Neural-network predictions for known or invented materials.

ML-r²SCAN with hybrid band edges predicts that amorphous Zr0.6Ge0.4O2 on GaN (remark: a learned potential made the glass; this method failed a lab check) has an electron barrier of 1.58 eV.

ML-r²SCAN with hybrid band edges gives amorphous La0.6Hf0.4O1.46N0.16 on InGaAs2 (remark: a learned potential made the glass; this method failed a lab check) an electron barrier of 2.66 eV.

ML-r²SCAN with hybrid band edges gives amorphous La0.7Ga0.3O1.5 deposited on germanium (remark: a learned potential made the glass; this method failed a lab check) an electron barrier of 2.51 eV.

ML-r²SCAN with hybrid band edges gives amorphous Y0.9Ta0.1O1.6 deposited on single-layer molybdenum ditelluride (remark: a learned potential made the glass; this method failed a lab check) an electron barrier of 2.79 eV.

ML-r²SCAN with hybrid band edges gives amorphous Sr0.8Er0.2O0.8N0.2 deposited on 4H-SiC (remark: a learned potential made the glass; this method failed a lab check; 4f levels left out) an electron barrier of -0.80 eV.

ML-r²SCAN with hybrid band edges gives amorphous TmYO3 deposited on gallium nitride (remark: a learned potential made the glass; this method failed a lab check; 4f levels left out) an electron barrier of 1.35 eV.

ML-r²SCAN with hybrid band edges predicts that amorphous Zr0.8Ca0.2O1.8 on monolayer MoS2 (remark: a learned potential made the glass; this method failed a lab check) has an electron barrier of 2.51 eV.

ML-r²SCAN with hybrid band edges predicts that amorphous Be0.9Ga0.1O1.05 deposited on germanium (remark: a learned potential made the glass; this method failed a lab check) has an electron barrier of 3.38 eV.

ML-r²SCAN with hybrid band edges predicts that amorphous Al0.5Si0.5O1.5N0.17 deposited on indium phosphide (remark: a learned potential made the glass; this method failed a lab check) has an electron barrier of 3.71 eV.

ML-r²SCAN with hybrid band edges predicts that amorphous aluminum orthoborate deposited on gallium nitride (remark: a learned potential made the glass; this method failed a lab check) has an electron barrier of 3.80 eV.

ML-r²SCAN with hybrid band edges predicts that amorphous Ti0.8La0.2O1.9 deposited on InGaAs2 (remark: a learned potential made the glass; this method failed a lab check) has an electron barrier of 1.70 eV.

ML-r²SCAN with hybrid band edges predicts that amorphous Y0.7Hf0.3O1.65 deposited on gallium arsenide (remark: a learned potential made the glass; this method failed a lab check) has an electron barrier of 1.93 eV.